Machine-learning estimates, not calculations

Compound, Functional, Work of separation per unit area [J/m2]
orthorhombic Pd3S (001)/rhombohedral PdCoO2 (0001) interface, ML-estimated r2SCAN+rVV10, 3.4